# Learned estimates of DFT results for known or invented materials

At the ML-r²SCAN+rVV10 with HSE06 band edges level, Ca3WO6(10-1)/Ge(111) shows a valence band step from the substrate to the film of -3.9 eV.
According to ML-r2SCAN, the (11-22) surface plane of CuIrTeO6 (P-31c) has a surface energy of 0.9 J m-2.
At the ML-r2SCAN level, Ga and Fe on each other's sites in Fe2Ga (I4/mmm) (charge: 0) shows an energy cost of swapping two nearby atoms of 0.7 eV.
According to ML-r2SCAN, CuSnGePd (P-6m2) has a bulk modulus B of 109 GPa.
According to ML-r2SCAN, the interface between crystalline Mo3WN4 and ZrO2 (remark: a learned potential made the glass; this method failed a lab check) has an effective work function (EWF) of 4.0 eV.
At the ML-r2SCAN level, amorphous Sb67Al33 oxynitride with 12% N (remark: a learned potential made the glass) shows an energy of formation of -1.9 eV/atom.
At the ML-r2SCAN level, Li2BeAlCN (P-6m2) shows a bulk modulus B of 132 GPa.
According to ML-r2SCAN, the (1 0 1) surface plane of Ba2SrAl2N4 (Pnma) has an ionization potential of 1.7 eV.